1. Al3Zn2CoF16 in R3: ML-r²SCAN CBM effective mass 38 m_e
2. GaAlSb2 in I-42d: ML-GW (G0W0@r²SCAN) predicted energy band gap 1.53 eV
3. NaBe4N3 in Cmcm: ML-HSE06 predicted energy band gap 4.28 eV
4. Y4CoRu2 in R-3m: ML-r²SCAN shear modulus μ 32.1 GPa
5. (101)-oriented SrCuGaGe2 surface in I-4m2: an ML model of the study of adsorption in HSE06 (starting from r²SCAN's structures) energy of adsorption of OH from the Heyd–Scuseria–Ernzerhof (HSE06) functional -1.07 eV
6. indium(II) selenide in P6_3/mmc, Pt_In defect: an ML model of the study of a defect (r²SCAN+rVV10, against HSE06's band edges) (remark: further charges may be stable) mid-gap defect formation energy in the most favourable chemical-potential limit 2.33 eV
7. BiGeTe3 in R-3, (10-14) surface: ML-r²SCAN+rVV10 valence band maximum below the vacuum level 5.07 eV
8. CsNbWO6 in Cc, (111) surface, from the bulk band edges: ML-HSE06 valence band maximum below the vacuum level 7.77 eV
9. (110)-oriented Rh3CuN surface in Pm-3m: an ML model of the study of adsorption in HSE06 (starting from r²SCAN's structures) energy of adsorption of CO from the Heyd–Scuseria–Ernzerhof (HSE06) functional -2.28 eV
10. Rh3Sb in Pmma: ML-r²SCAN bulk modulus 221 GPa
11. amorphous Al80Sr14Si6 oxide: ML-r²SCAN (remark: a learned potential made the glass) E_form -3.16 eV per atom
12. Mg2Si3O8 in C2/m: ML-r²SCANh total (electronic + ionic) dielectric constant 8.7
13. Ir(001)/Ta2Si(101) interface: ML-r²SCAN+rVV10 (remark: this method failed a lab check) interfacial work of separation 5.85 J m⁻²
14. Ti3Hf–a-Al2O3 interface, interfacial oxygen 7 nm⁻²: ML-r²SCAN (remark: a learned potential made the glass) rigid work of separation 2.46 J m⁻²
15. olivine-type Ca2SiSe4: ML-HSEsol (remark: without LO-TO splitting) highest Γ-point phonon frequency 453 cm^-1
16. YZn3/Ge(001) Schottky junction: ML-r²SCAN interfacial energy 0.23 J m⁻²